Machine-learning estimates for possibly hypothetical materials (not calculations).

Q: What does an ML model of a learned potential give for glassy GeO₂-TiO₂ (molar ratio 75:25)?
A: The density is 3.37 g/cm³.

Q: What does ML-r2SCAN+rVV10 give for the (0001) surface of NaTaO3 (R-3)?
A: The ionization energy is 5.45 eV.

Q: What does ML-r2SCAN+U give for MoSi₂O₇ (Pnnm, #58)?
A: The estimated band gap is 3.23 eV.

Task: estimate the ML model of a dielectric-dependent hybrid + SOC result for β-Al₀.₅In₀.₂₅Ga₁.₂₅O₃/β-AlGaO₃, (001) orientation, at the in-plane lattice constant of β-Al₀.₅Ga₁.₅O₃ (remark: this method failed a lab check).
Answer: electron barrier from the first layer into the second 0.77 eV

Task: estimate the ML-r2SCAN+rVV10 with HSE06 band edges result for P63/mmc Lu(10-11) on P-43m Cu3VSe4(100) (remark: this method failed a lab check).
Answer: electron barrier 0.60 eV

Q: What does ML-DFT-r2SCAN give for glassy SnO₂–In₂O₃–WO₃ (72.9 mol% SnO₂, 10.5 mol% In₂O₃, 16.6 mol% WO₃) (remark: a learned potential made the glass)?
A: The static dielectric constant is 14.9.

Task: estimate the ML-HSE06 on a learned potential's paths result for gallium vacancy (Va(Ga)) diffusion in CuZnGaSe₃ (Cm, #8) (ion charge: 1, path: the easiest).
Answer: migration barrier 1.19 eV

Q: What does ML-DFT-r2SCAN give for the (105) surface plane of Pd₈PtSb₂ (Immm, #71)?
A: The surface energy is 1.29 J/m².